Estimated by a model fitted to DFT

α-Al2O3, substitutional Si on the O site immediately neighbouring the N-on-O substitution by ML-predicted HSE06 (remark: shallow levels aren't counted) -> transition level above valence band (-2/-3) 5.48 eV
polar orthorhombic HfO2 in Pca21, Nb on Hf's site next to Zr on Hf's site by estimated HSE06 (remark: shallow levels aren't counted) -> transition level above valence band (+1/0) 3.8 eV
wurtzite GaN, Zr substituting for Ga as a nearest neighbour of the Mn-on-Ga substitution by ML-predicted HSE06 (remark: shallow levels aren't counted) -> +1/0 level, VBM-referenced 1.2 eV
β-Si3N4, Sn on Si's site next to a vacancy of N by ML-estimated HSE06 (remark: shallow levels aren't counted) -> transition level above valence band (+3/+1) 0.14 eV
hexagonal La2O3, Sr-on-La substitution with the In-on-La substitution as its nearest neighbour by ML-estimated HSE06 (remark: shallow levels aren't counted) -> position of the 0/-1 level above the VBM 0.71 eV
hexagonal GeO2, Mg_Ge substitution paired with a sodium atom at an interstitial site by estimated HSE06 (remark: shallow levels aren't counted) -> transition level above valence band (+1/0) 1.86 eV
monoclinic ZrO2 in P21/c, nearest-neighbour pair of interstitial Fe and La at a site normally held by Zr by surrogate HSE06 (remark: shallow levels aren't counted) -> thermodynamic charge transition level (+3/+2) from the valence band 0.35 eV
tetragonal SrTiO3, nearest-neighbor pair of K in place of one Sr atom and C in place of one Ti atom by ML-HSE06 (remark: shallow levels aren't counted) -> transition level above valence band (0/-1) 0.6 eV
α-quartz SiO2, S on the O sublattice next to O occupying one Si site by ML-HSE06 (remark: shallow levels aren't counted) -> +1/0 thermodynamic level (from VBM) 2.07 eV
3C-SiC, 1NN complex of one Mn atom in an interstitial position with S at a site normally held by C by ML-HSE06 (remark: shallow levels aren't counted) -> ε(+4/+3) referenced to the valence band edge 0.01 eV
Hf0.5Zr0.5O2 in hafnia's polar orthorhombic form, with Hf and Zr in alternate (001) planes, single O atom replacing Zr adjacent to interstitial O by ML-predicted HSE06 (remark: shallow levels aren't counted) -> +1/0 charge-state transition energy above the VBM 1.28 eV
bixbyite In2O3, N_i interstitial beside P replacing an In atom by surrogate HSE06 (remark: shallow levels aren't counted) -> energy of the +3/+1 transition above the valence band top 1.28 eV